Approximate values from a learned model for possibly hypothetical materials (not calculations)

## KGd2CuS4 (I-42m)
ML-HSEsol results
static dielectric constant ε0: 13.7

## Fe11Ti(PO4)8 (P1), Fe and Ti on each other's sites, charge: 0
ML-r2SCAN+U results
ΔE for site exchange of a nearby atom pair: 0.74 eV

## a-SiO2–SiTi interface
ML-r²SCAN results
remark: a learned potential made the glass; this method failed a lab check
effective work function of the metal on the dielectric: 4.03 eV

## Na7La5Sn2S15 (R32)
ML-r2SCAN+rVV10 results
mean linear CTE at 300 K: 17.8 ppm/°C

## non-crystalline W–Sn (78 at.% W and 22 at.% Sn)
ML-r2SCAN+rVV10 results
remark: a learned potential made the glass
formation energy per atom (E_form): 0.51 eV/atom

## CaMgS2 (F-43m)
ML-HSEsol results
static dielectric constant ε0: 9.3

## amorphous SiO2/HfO2 with a mixed-oxide dipole layer (75% Sc, 25% Cs)
ML-r²SCAN results
remark: a learned potential made the glass; this method failed a lab check; the HfO2 is largely crystalline
threshold voltage shift ΔVth: -0.625 V

## (041) Fe3La8 surface (Cmmm)
ML-r²SCAN results
surface energy per unit area: 0.66 J/m²

## Y3InSn2Pd15 (P-4)
ML-r2SCAN+rVV10 results
estimated VBM–CBM gap: 0.00 eV

## (101) Ba8MgAu4 surface (C2/m)
ML-r²SCAN results
work function φ: 2.43 eV

## monolayer InSe on ZrSiS
ML-r2SCAN+rVV10 results
work of separation without relaxation: 0.30 J/m²

## amorphous Sb oxynitride with 40% N
an ML model of a learned potential results
mass density (ρ): 5.04 g/cm^3